Estimates for ideal, clean interfaces

surrogate r2SCAN+rVV10 predicts that I41md TaP(001) on F-43m BAs(110) (remark: this method failed a lab check: work of separation) has a work of separation per unit area of 3.87 J m-2. surrogate r2SCAN+rVV10 gives I4/mcm Mo5Si3(100) on Cmcm ZrSi(001) a work of separation per unit area of 3.51 J m-2. surrogate r2SCAN+rVV10 gives cobalt(110) [Fm$\bar{3}$m] grown on aluminum nitride (11$\bar{2}$0) [P6$_{3}$mc] (remark: this method failed a lab check: work of separation) a work of separation per unit area of 2.24 J m-2. surrogate r2SCAN+rVV10 gives cadmium telluride (111)B [F$\bar{4}$3m] grown on lead(II) oxide (100) [Pbcm] a work of separation per unit area of 0.3 J m-2. surrogate r2SCAN+rVV10 gives P42/mnm IrO2(101) on P6/mmm TaB2(0001) a work of separation per unit area of 5.62 J m-2. surrogate r2SCAN+rVV10 predicts that nickel monoaluminide (110) on a lanthanum oxyorthosilicate ($\bar{1}$01) substrate (remark: this method failed a lab check: a work of adhesion's change between two substrates) has an interface separation energy of 1.25 J m-2. surrogate r2SCAN+rVV10 gives R-3c ZnCO3(10-14) on I41/amd ZrSiO4(110) a work of separation per unit area of 0.62 J m-2. surrogate r2SCAN+rVV10 predicts that copper tantalum sulfide (110) [P$\bar{4}$3m] grown on Bi$_{2}$In$_{4}$S$_{9}$(001) [P2$_{1}$/m] has a work of separation per unit area of 0.7 J m-2. surrogate r2SCAN+rVV10 predicts that NbRh$_{3}$(100) [Pm$\bar{3}$m] grown on VRh$_{3}$(100) [Pm$\bar{3}$m] has a work of separation per unit area of 6.4 J m-2. surrogate r2SCAN+rVV10 predicts that Os(0001) on TaN-ended TaN(0001) (ε-TaN structure) (remark: this method has passed no lab check, and failed one on pairs that react) has an interface separation energy of 3.46 J m-2. surrogate r2SCAN+rVV10 predicts that CuPd(110) on VSi-ended V3Si(001) (A15 structure) (remark: this method has passed no lab check, and failed one on pairs that react) has an interface separation energy of 4.25 J m-2. surrogate r2SCAN+rVV10 gives LaCu$_{2}$(10$\bar{1}$1) [P6/mmm] grown on chrome carbide (001) [Pnma] a work of separation per unit area of 3.15 J m-2.